These calculated values have been blurred a little, so none is exact

## zinc-blende GaAs, Sn on the Ga site paired with interstitial H
approximate HSE06 results
charge-neutral pair binding energy: 1.51 eV

## wurtzite GaN (P63mc), O at a N site paired with Zn in place of one Ga atom
approximate HSE06 results
binding energy (positive if they attract) (Fermi level at the conduction band's bottom): 0.85 eV

## monoclinic ZrO2 (P21/c), Ge on Zr's site next to Sc on Zr's site
approximate HSE06 results
binding energy associated with Ge_Zr(-2) + Sc_Zr(-1) → Ge_Zr–Sc_Zr(-3): -0.14 eV

## α-Al2O3, C on O's site next to Hf on Al's site
approximate HSE06 results
transition level for +3/+2 relative to the VBM: 1.84 eV

## cubic ZnSe, Al_Zn-Cl_Se complex
approximate HSE06 results
remark: the host may rearrange around Al_Zn–Cl_Se(0)
E_B (neutral): 0.28 eV

## beta-Si3N4 (P63/m), complex of a single Ti atom replacing Si and a single C atom replacing N at nearest-neighbour separation
approximate HSE06 results
ε(+1/0) above the valence band maximum: 1.32 eV

## bulk 2H-MoS2, Re_Mo-V_Mo pair
approximate HSE06 results
remark: the donor level of Re_Mo is probably too deep
binding energy (positive if they attract) (between neutral defects): 1.31 eV

## Cu2O (Pn-3m), complex of one Na atom in place of a host Cu atom and one H atom in an interstitial position at nearest-neighbour separation
approximate HSE06 results
defect-pair binding energy for Na_Cu(0) + H_i(0) → Na_Cu–H_i(0): -0.02 eV

## MgO (Fm-3m), one F atom in place of a host O atom and one Sc atom in place of a host Mg atom side by side
approximate HSE06 results
E(+2/+1) − E_VBM: 5.32 eV

## monoclinic HfO2, Ca in place of one Hf atom paired with S at an O site
approximate HSE06 results
energy lowering upon pairing, Ca_Hf(-2) + S_O(0) → Ca_Hf–S_O(-2): 0.49 eV

## zinc-blende GaSb (F-43m), Si_Sb substitutional defect immediately neighbouring a single Be atom replacing Ga
approximate HSE06 results
binding energy of the pair in charge state -2: -0.41 eV

## α-quartz SiO2, O vacancy next to a missing Si atom
approximate HSE06 results
reaction energy gain for v_O(0) + v_Si(0) → v_O–v_Si(0): 5.45 eV